Neural-network predictions for possibly hypothetical materials (not simulated directly)

GaSb2Bi (I-42d), (112) surface; ML-r2SCAN+rVV10; surface formation energy 0.45 J m⁻²